Surrogate-model predictions

Q: What does ML-estimated r2SCAN give for Nb on interstitial sites, q = +5 in GeO2 (α-quartz)?
A: The migration enthalpy is 1.43 eV.